Estimated by a model fitted to DFT

According to ML-r2SCAN+rVV10, I-42d CuGaS2(110) grown on F-43m InAs(110) has a W_sep of 0.5 J/m^2.
According to ML-r2SCAN+rVV10, P-31c Ti3O(0001) grown on Pm-3m YPt3(111) has a W_sep of 5.2 J/m^2.
At the ML-r2SCAN+rVV10 level, Pnma GdAlO3(001) on Fddd Sc2Se3(001) shows a W_sep of 1.4 J/m^2.
According to ML-r2SCAN+rVV10, Fm-3m Co2FeSi(110) grown on R-3c AlF3(10-14) (remark: this method failed a lab check: work of separation) has a W_sep of 0.5 J/m^2.
At the ML-r2SCAN+rVV10 level, P21/m Ta2Se3(10-1) grown on Fm-3m TbN(100) (remark: this method failed a lab check: work of separation) shows a W_sep of 0.7 J/m^2.
According to ML-r2SCAN+rVV10, Pm-3m YPd3(100) on P63/mmc CuScO2(11-20) (remark: this method failed a lab check: work of separation) has a W_sep of 2 J/m^2.
At the ML-r2SCAN+rVV10 level, P-3m1 Sm2O2S(01-11) grown on Pnma BaCu2Se2(001) shows a W_sep of 0.9 J/m^2.
According to ML-r2SCAN+rVV10, Im-3m Cs(110) grown on Pm-3m CuAu3(100) has a W_sep of 1.1 J/m^2.
According to ML-r2SCAN+rVV10, P213 PdGa(100) grown on Pbcn V2C(110) has a W_sep of 3.8 J/m^2.
At the ML-r2SCAN+rVV10 level, Pa-3 PdSb2(110) on Fm-3m CsH(110) (remark: this method failed a lab check: work of separation) shows a W_sep of 1 J/m^2.
At the ML-r2SCAN+rVV10 level, a Ni(111) coating on YOF(0001) (rhombohedral oxyfluoride type) (remark: this method failed a lab check: a work of adhesion's change between two substrates) shows a W_sep of 0.6 J/m^2.
At the ML-r2SCAN+rVV10 level, Fm-3m Rh2P(100) on Fm-3m LaH2(110) shows a W_sep of 3.2 J/m^2.
According to ML-r2SCAN+rVV10, Fm-3m TaN(100) on Fddd TiGe2(111) has a W_sep of 2.1 J/m^2.
According to ML-r2SCAN+rVV10, P6/mmm MgB2(10-10) grown on I4/mcm W5Si3(101) has a W_sep of 4.2 J/m^2.
At the ML-r2SCAN+rVV10 level, Cmc21 Ge2ON2(110) grown on Pbca HfO2(011) shows a W_sep of 2.4 J/m^2.
At the ML-r2SCAN+rVV10 level, C2/m TaAs2(20-1) on P63/mmc Hf2S(10-12) shows a W_sep of 3.7 J/m^2.
According to ML-r2SCAN+rVV10, F-43m DyNiSb(100) grown on Fm-3m BaO(100) has a W_sep of 1.2 J/m^2.
According to ML-r2SCAN+rVV10, Pnma LaBO3(100) grown on Pnma NdBO3(100) has a W_sep of 2.1 J/m^2.
According to ML-r2SCAN+rVV10, Fd-3m C(100) grown on Pnma CaZrO3(010) has a W_sep of 3 J/m^2.
At the ML-r2SCAN+rVV10 level, Pnma IrGe(101) grown on Fd-3m LuRh2(111) shows a W_sep of 3.7 J/m^2.
At the ML-r2SCAN+rVV10 level, Fm-3m Cs2SnCl6(111) grown on P42/nmc ZrO2(101) shows a W_sep of 0.4 J/m^2.
At the ML-r2SCAN+rVV10 level, Pna21 BeSiN2(010) grown on P-31m Li2ZrF6(10-10) shows a W_sep of 1.6 J/m^2.
At the ML-r2SCAN+rVV10 level, Pnma ZrPtGe(101) grown on P63/mmc Ho(0001) shows a W_sep of 3.5 J/m^2.
According to ML-r2SCAN+rVV10, P63/mmc TiSe(10-10) grown on P42/mnm RuIn3(101) (remark: this method failed a lab check: work of separation) has a W_sep of 1.6 J/m^2.
At the ML-r2SCAN+rVV10 level, P63/mmc Cd(0001) grown on P6/mmm ThNi2(10-11) shows a W_sep of 1.9 J/m^2.
At the ML-r2SCAN+rVV10 level, Cmcm Zr3AlN(021) grown on I4/mmm Hf3Te2(001) shows a W_sep of 1.4 J/m^2.
According to ML-r2SCAN+rVV10, P-3m1 Ta2C(0001) on P6422 TaSi2(0001) has a W_sep of 5.3 J/m^2.
According to ML-r2SCAN+rVV10, Fm-3m Cu(111) grown on P-3m1 SiTe2(10-10) has a W_sep of 1.4 J/m^2.
At the ML-r2SCAN+rVV10 level, F-43m GaAs(100) grown on Cmc21 Bi2SiO5(110) shows a W_sep of 0.8 J/m^2.
At the ML-r2SCAN+rVV10 level, a Pt(001) coating on LaB6(111) (calcium hexaboride type) (remark: this method has passed no lab check, and failed one on pairs that react) shows a W_sep of 3.2 J/m^2.
At the ML-r2SCAN+rVV10 level, Pm-3m AuZn(111) grown on F-43m CdSe(110) (remark: this method failed a lab check: work of separation) shows a W_sep of 0.9 J/m^2.
At the ML-r2SCAN+rVV10 level, P6/mmm YSi2(10-10) grown on P4/mmm TiAlN2(001) [rock salt (100)] shows a W_sep of 2.6 J/m^2.